Crystal, Space group, Functional, Result
orthorhombic MgScMoO4, Imma, ML-HSE06 hybrid DFT, high-frequency dielectric constant ε∞ 4.11
orthorhombic Al8SiO14, Pmc21, ML-r2SCAN meta-GGA, r2SCAN high-frequency relative permittivity 2.60
rhombohedral NaAl3VFe3O12, R3m, ML-HSE06 hybrid DFT, high-frequency dielectric constant ε∞ 4.03
rhombohedral LaCuTeS, R-3m, ML-r²SCAN and r²SCAN+rVV10, high-frequency dielectric constant ε∞ 8.7
CuMg2P2O8, P21/c, ML-r²SCAN and HSE06, high-frequency dielectric constant ε∞ 2.71
ZnGa2O4, Fd-3m, ML-r²SCANh, high-frequency dielectric constant ε∞ 3.66
monoclinic SrMgVO4F, C2/c, ML-HSE06 hybrid DFT, high-frequency dielectric constant ε∞ 3.01
monoclinic KGdCuWO6, P21, ML-r2SCAN meta-GGA, r2SCAN high-frequency relative permittivity 4.77
rhombohedral CaTi4O8, R3m, ML-HSE06 hybrid DFT, high-frequency dielectric constant ε∞ 5.14
orthorhombic BaCaAl2Fe5O11, Pnma, ML-HSE06 hybrid DFT, high-frequency dielectric constant ε∞ 4.14
monoclinic RbCsMgCl4, P21/c, ML-r2SCAN meta-GGA, r2SCAN high-frequency relative permittivity 2.41
NaCdAuTe2, Pccm, ML-r2SCAN meta-GGA, r2SCAN high-frequency relative permittivity 7.11
orthorhombic Ag2PdSiS4, Pmn21, ML-HSE06 hybrid DFT, high-frequency dielectric constant ε∞ 6.96
orthorhombic GaNbWO6, Pmm2, ML-r2SCAN meta-GGA, high-frequency dielectric constant ε∞ 6.32
monoclinic Ag2Al2Se3Te, C2, ML-r2SCAN meta-GGA, high-frequency dielectric constant ε∞ 6.46
monoclinic PbSnS2, P21/m, ML-HSE06 hybrid DFT, high-frequency dielectric constant ε∞ 11.3
monoclinic Ca2La4TaAs4N3, P21, ML-r2SCAN meta-GGA, high-frequency dielectric constant ε∞ 9.6
triclinic Sr2AlWO6, P1, "ML-HSE06, on the structure from r²SCAN+U+rVV10", high-frequency dielectric constant ε∞ 4.49
Sc2Te2Mo2Se3, Immm, ML-r2SCAN meta-GGA, r2SCAN high-frequency relative permittivity 15.0
trigonal InSnO3, P-31m, ML-r²SCAN and HSE06, high-frequency dielectric constant ε∞ 3.97
monoclinic CsNbS3, P21/c, ML-r2SCAN meta-GGA, r2SCAN high-frequency relative permittivity 5.87
trigonal Cs3AcTa2O8, P-3m1, ML-r2SCAN meta-GGA, r2SCAN high-frequency relative permittivity 3.00
tetragonal Ca5Tm8Zn4O21, I4/m, ML-HSE06 hybrid DFT, high-frequency dielectric constant ε∞ 3.68
orthorhombic Ga2Se2S, Imm2, ML-r2SCAN meta-GGA, r2SCAN high-frequency relative permittivity 6.32
monoclinic AgZnInS3, Cm, ML-r²SCAN and r²SCAN+rVV10, high-frequency dielectric constant ε∞ 6.18
rhombohedral MgGa2Se4, R-3m, ML-r2SCAN meta-GGA, r2SCAN high-frequency relative permittivity 6.23
orthorhombic Sr4Hf3Zr2Ti2N12, Pbca, ML-r2SCAN meta-GGA, high-frequency dielectric constant ε∞ 8.3
triclinic C20H18CdN2O10, P-1, ML-r2SCAN meta-GGA, high-frequency dielectric constant ε∞ 2.97
triclinic KNaTi2Al2O8, P-1, ML-r2SCAN meta-GGA, high-frequency dielectric constant ε∞ 2.80
monoclinic CsCa2CoF8, P2/m, ML-HSE06 hybrid DFT, high-frequency dielectric constant ε∞ 2.20
monoclinic Sn3Te2S10, C2/m, ML-HSE06 hybrid DFT, high-frequency dielectric constant ε∞ 8.8
orthorhombic Li2In3Si2As, Imm2, ML-r2SCAN meta-GGA, r2SCAN high-frequency relative permittivity 14.4